Approximate values from a learned model (not calculations)

We ran ML-r2SCAN with hybrid band edges on Zr0.9Ti0.1S2 deposited on GaN (remark: a learned potential made the glass; this method failed a lab check) and found that its electron barrier is 0.68 eV.

When Ge0.6Zr0.4O2 deposited on 4H-SiC is calculated with ML-r2SCAN with hybrid band edges (remark: a learned potential made the glass; this method failed a lab check), the electron barrier is 0.50 eV.

When Ti0.8Hf0.2O2 deposited on SiGe is calculated with ML-r2SCAN with hybrid band edges (remark: a learned potential made the glass; this method failed a lab check), the electron barrier is 0.60 eV.

When Nb0.7In0.3O2.2 deposited on 4H-SiC is calculated with ML-r2SCAN with hybrid band edges (remark: a learned potential made the glass; this method failed a lab check), the electron barrier is -0.30 eV.

We ran ML-r2SCAN with hybrid band edges on Hf0.6La0.4O1.8 deposited on Ge7Sn (remark: a learned potential made the glass; this method failed a lab check) and found that its electron barrier is 3.24 eV.

We ran ML-r2SCAN with hybrid band edges on Al0.5Ta0.5O1.71N0.19 deposited on GaN (remark: a learned potential made the glass; this method failed a lab check) and found that its electron barrier is 1.58 eV.

When amorphous Sn1O1.22N0.52 on 4H-SiC is calculated with ML-r2SCAN with hybrid band edges (remark: a learned potential made the glass; this method failed a lab check), the electron barrier is -1.51 eV.

When amorphous Ho0.6Al0.4O1.5 on 4H-SiC is calculated with ML-r2SCAN with hybrid band edges (remark: a learned potential made the glass; this method failed a lab check; 4f levels left out), the electron barrier is 0.52 eV.

We ran ML-r2SCAN with hybrid band edges on Ga0.8Ta0.2O1.7 deposited on Ga2AsSb (remark: a learned potential made the glass; this method failed a lab check) and found that its electron barrier is 0.98 eV.

We ran ML-r2SCAN with hybrid band edges on B0.8Sc0.2O1.5 deposited on 4H-SiC (remark: a learned potential made the glass; this method failed a lab check) and found that its electron barrier is 2.68 eV.

When Lu0.6Al0.4O0.91N0.39 deposited on GaN is calculated with ML-r2SCAN with hybrid band edges (remark: a learned potential made the glass; this method failed a lab check), the electron barrier is 1.26 eV.

When Ta0.9La0.1O2.4 deposited on InGaP2 is calculated with ML-r2SCAN with hybrid band edges (remark: a learned potential made the glass; this method failed a lab check), the electron barrier is 1.27 eV.